{"formula": "amorphous SiO2/HfO2 with a mixed-oxide dipole layer (75% Mo, 25% Na)", "xc": "ML-r2SCAN meta-GGA", "remark": "a learned potential made the glass; this method failed a lab check; the HfO2 is largely crystalline", "threshold shift [V]": -0.757}
{"formula": "amorphous SiO2/HfO2 with a mixed-oxide dipole layer (75% P, 25% Lu)", "xc": "ML-r2SCAN meta-GGA", "remark": "a learned potential made the glass; this method failed a lab check; the HfO2 is largely crystalline", "threshold shift [V]": -0.378}
{"formula": "amorphous SiO2/HfO2 with a mixed-oxide dipole layer (75% V, 25% Ca)", "xc": "ML-r2SCAN meta-GGA", "remark": "a learned potential made the glass; this method failed a lab check; the HfO2 is largely crystalline", "threshold shift [V]": -0.361}
{"formula": "amorphous SiO2–HfO2 dielectric stack whose molybdenum oxide interlayer contains 3.6×10¹⁴ cations per square centimetre", "xc": "ML-r2SCAN meta-GGA", "remark": "a learned potential made the glass; this method failed a lab check; the HfO2 is largely crystalline", "threshold shift [V]": -0.245}
{"formula": "amorphous SiO2/HfO2 with a mixed-oxide dipole layer (50% Mo, 50% Dy)", "xc": "ML-r2SCAN meta-GGA", "remark": "a learned potential made the glass; this method failed a lab check; the HfO2 is largely crystalline", "threshold shift [V]": -0.231}
{"formula": "amorphous SiO2/HfO2 with an oxide layer of 75% Al and 25% Pa", "xc": "ML-r2SCAN meta-GGA", "remark": "a learned potential made the glass; this method failed a lab check; the HfO2 is largely crystalline", "threshold shift [V]": 0.114}
{"formula": "amorphous SiO2/HfO2 with a mixed-oxide dipole layer (75% Gd, 25% Te)", "xc": "ML-r2SCAN meta-GGA", "remark": "a learned potential made the glass; this method failed a lab check; the HfO2 is largely crystalline", "threshold shift [V]": -0.466}
{"formula": "amorphous SiO2/HfO2 with an oxide layer of 75% Sr and 25% La", "xc": "ML-r2SCAN meta-GGA", "remark": "a learned potential made the glass; this method failed a lab check; the HfO2 is largely crystalline", "threshold shift [V]": -1.059}